Estimates for ideal, clean interfaces

At the ML-r2SCAN+rVV10 level, P3̄m1 Ta₂C(0001) covered by Fm3̄m Co₂FeGa(111) shows a work of separation of 5.39 J/m^2.